{"compound": "Ga9Co3Sb3Pt", "space_group": "Cmcm", "method": "ML-r2SCAN meta-GGA", "room-temperature resistivity [μΩ·cm]": 44.7}
{"compound": "orthorhombic SmSc₂O₄", "space_group": "Cmcm, #63", "method": "ML-r2SCAN meta-GGA", "room-temperature resistivity [μΩ·cm]": 56}